Properties predicted by machine learning for real and hypothetical materials (not calculations):

We ran ML-r2SCAN+rVV10 on ML PdS₂/Bi(011̄2) and found that its unrelaxed work of separation is 0.37 J/m².

We ran ML-r2SCAN on a dilute Au solute in Ta in Im-3m and found that its heat of solution from its element is -0.37 eV.

We ran ML-r2SCAN+rVV10 on a film of AgMg(110) on Si-ended La₂SiO₅(010) (X1 oxyorthosilicate structure) (remark: this method failed a lab check) and found that its work of separation is 0.87 J/m².

When ML antimonene/Cu(111) is calculated with ML-r2SCAN+rVV10 with HSE06 band edges (remark: this method failed a lab check), the electron barrier is 0.69 eV.

When a LaFe(310) slab in No. 221 is calculated with ML-r2SCAN, the surface energy is 0.67 J/m2.

When a V_Te center in CuZn₂GaTe₄ in No. 17 (at the chemical potential limit most favorable to the defect) is calculated with ML-r2SCAN+rVV10 with HSE06 band edges (remark: further charges may be stable), the formation energy with Fermi level in mid gap is 2.48 eV.

When an IrY₃(011) slab in No. 58 is calculated with ML-r2SCAN+rVV10, the surface energy is 1.21 J/m2.

We ran ML-HSE06 on an YSiP₃(001) slab in No. 14 (from the bulk band edges) and found that its ionization energy is 5.43 eV.